Estimated by a model fitted to DFT

With ML-HSE06, we obtain for substitutional Cu on the Zr site immediately neighbouring one Mo atom in place of a host Zr atom in monoclinic ZrO2 [P21/c] (remark: shallow levels aren't counted) a E_C − ε(-1/-2) of 1.85 eV. Calculations on the C_O-La_Mg complex in MgO [Fm-3m] with ML-HSE06 (remark: shallow levels aren't counted) yield a CBM-referenced depth of ε(+3/+2) of 4.72 eV. With ML-predicted HSE06, we obtain for a single Zn atom replacing Ga paired with the Ge_Ga substitutional defect at nearest-neighbour distance in β-Ga2O3 (remark: shallow levels aren't counted) a transition level below conduction band (+1/0) of 3.57 eV. With ML-predicted HSE06, we obtain for a complex of substitutional W on the Ga sublattice and interstitial H in wurtzite GaN (remark: shallow levels aren't counted) a ε(+2/+1) measured down from the conduction band edge of 1.28 eV. With ML-predicted HSE06, we obtain for Lu on Hf's site next to interstitial Mn in polar orthorhombic HfO2 (remark: shallow levels aren't counted) a E_C − ε(+1/0) of 3.07 eV. With ML-estimated HSE06, we obtain for the Zr_La-Fe_i pair in hexagonal La2O3 (remark: shallow levels aren't counted) a -1/-3 transition level relative to the CBM (downward) of 0.1 eV. With estimated HSE06, we obtain for the C-on-O substitution and one La atom in place of a host In atom side by side in bixbyite In2O3 (remark: shallow levels aren't counted) a +4/+2 level below the conduction band minimum of 0.39 eV. Calculations on B on Si's site next to Fe on Si's site in β-Si3N4 with estimated HSE06 (remark: shallow levels aren't counted) yield a distance of the 0/-1 level below the conduction band of 4.77 eV. Calculations on a single O interstitial in the first coordination shell of the Sb-on-In substitution in InGaZnO4 [P2/m] (an ordered alloy) with ML-predicted HSE06 (remark: shallow levels aren't counted) yield a ε(+2/0) measured down from the conduction band edge of 1.13 eV. Calculations on substitutional Al on the Ga site next to a single F atom replacing P in zinc-blende GaP [F-43m] with ML-predicted HSE06 (remark: shallow levels aren't counted) yield a transition level below conduction band (0/-2) of 0.3 eV. With surrogate HSE06, we obtain for an interstitial Cl atom immediately neighbouring a single N atom replacing B in h-BN (remark: shallow levels aren't counted) a ε(+1/0) measured down from the conduction band edge of 2.74 eV. With ML-estimated HSE06, we obtain for one Li atom in an interstitial position and an interstitial F atom side by side in diamond cubic Si [Fd-3m] (remark: shallow levels aren't counted) a CBM-referenced depth of ε(+2/0) of 0.85 eV. Calculations on Ta at an Al site next to Ti in place of one Al atom in wurtzite AlN with surrogate HSE06 (remark: shallow levels aren't counted) yield a charge transition level (+3/+2) below the conduction band minimum of 3.32 eV. With ML-estimated HSE06, we obtain for arsenic on the oxygen site next to carbon in place of one aluminum atom in α-Al2O3 (remark: shallow levels aren't counted) a +4/+2 level below the conduction band minimum of 6.44 eV. Calculations on Zn at a site normally held by Hf paired with W at a site normally held by Hf at nearest-neighbour distance in HfZrO4 [Pc] (an ordered alloy) with estimated HSE06 (remark: shallow levels aren't counted) yield a transition level below conduction band (+1/0) of 4.69 eV.